Rough figures, taken from calculations and perturbed at random.

When germanium occupying the silicon site at the interface of GaP grown on (001)-oriented silicon (1.69×10¹⁴/cm²) is treated with approximate r2SCAN, the change in the band offsets of GaP relative to Si is about 0.0 eV.
The predicted change in the band offsets of Si0.5Ge0.5 relative to Si for an interfacial Sn_Ge or Sn_Si defect in the Si0.5Ge0.5/Si(111) heterostructure (1.95×10¹⁴/cm²) (remark: the alloy is an ordered stand-in), using approximate r2SCAN, is 0.0 eV.
The table lists the approximate r2SCAN change in the band offsets of GaAs relative to Ge for C in place of Ge at the interface of GaAs on Ge(001) (1.55×10¹⁴ per cm²) as about 0.07 eV.
The approximate r2SCAN data give the change in the band offsets of GaAs relative to Ge for S in place of Ge at the interface of GaAs on Ge(001) (1.55×10¹⁴ per cm²) as 0.42 eV.
The entry for an interfacial Sn_Ge or Sn_Si defect in the Ge/Si(001) heterostructure (1.69×10¹⁴/cm²) records the approximate r2SCAN change in the band-edge discontinuities (Ge side minus Si side) as about 0.02 eV.
The shift in band alignment of germanium with respect to Si0.25Ge0.75 obtained with approximate r2SCAN for lead replacing germanium or silicon at the interface between the Ge layer and the Si0.25Ge0.75(001) substrate (1.59×10¹⁴/cm²) (remark: the alloy is an ordered stand-in) is about -0.01 eV.
For scandium substituted for aluminum or indium at the interface between In0.5Al0.5As and the InP(001) substrate (0.72×10¹⁴/cm²), the band offset shift (In0.5Al0.5As − InP) at the approximate r2SCAN level of theory is about 0.01 eV.
For the change in the band offsets of GaAs relative to Ge of sulfur occupying the germanium site at the interface of GaAs grown on (110)-oriented germanium (1.46×10¹⁴/cm²) (remark: another sort of site lies lower), approximate HSE06 yields 0.44 eV.
The approximate r2SCAN data give the band offset shift (In0.25Ga0.75N − GaN) for scandium substituted for gallium or indium at the interface between In0.25Ga0.75N and the GaN(0001) substrate (0.95×10¹⁴/cm²) (remark: a nearly equal site gives another shift) as about 0.1 eV.
The approximate HSE06 functional places the change in the band offsets of GaP relative to Si for carbon occupying the silicon site at the interface of GaP grown on (001)-oriented silicon (1.69×10¹⁴/cm²) at 0.05 eV.
In the case of interstitial Cl at the In0.5Al0.5As/In0.5Ga0.5As(001) interface (1.44×10¹⁴/cm²), the band offset shift (In0.5Al0.5As − In0.5Ga0.5As) from approximate HSE06 is about -0.02 eV.
The approximate HSE06 band offset shift (In0.5Al0.5As − InP) for interstitial Cl at the In0.5Al0.5As/InP(001) interface (1.43×10¹⁴/cm²) (remark: a nearly equal site gives another shift) is -0.09 eV.
Q: What is the approximate r2SCAN band offset shift (In0.5Ga0.5As − InP) for scandium substituted for gallium or indium at the interface between In0.5Ga0.5As and the InP(001) substrate (1.43×10¹⁴/cm²)? A: about 0.02 eV.
For reference, the approximate r2SCAN change in the band offsets of GaAs relative to Ge for lead occupying the germanium site at the interface of GaAs grown on (001)-oriented germanium (1.55×10¹⁴/cm²) is 0.06 eV.
Question: For an interfacial Sn_Ge or Sn_Si defect in the Si0.75Ge0.25/Si(001) heterostructure (1.69×10¹⁴/cm²) (remark: the alloy is an ordered stand-in), what is the change in the band offsets of Si0.75Ge0.25 relative to Si in approximate HSE06? Answer: about 0.0 eV.
Property: change in the band offsets of GaAs relative to Ge; system: tin occupying the germanium site at the interface of GaAs grown on (001)-oriented germanium (0.78×10¹⁴/cm²); approximate r2SCAN value: about -0.03 eV.
The change in the band offsets of Si0.75Ge0.25 relative to Si for Pb in place of Ge or Si at the interface of Si0.75Ge0.25 on Si(001) (1.69×10¹⁴ per cm²) (remark: the alloy is an ordered stand-in), according to approximate r2SCAN, is 0.0 eV.
Density functional theory with approximate r2SCAN puts the shift in band alignment of silicon with respect to Si0.75Ge0.25 for Pb substituting for Ge or Si at the Si/Si0.75Ge0.25(001) interface (0.83×10¹⁴/cm²) (remark: the alloy is an ordered stand-in) at -0.01 eV.
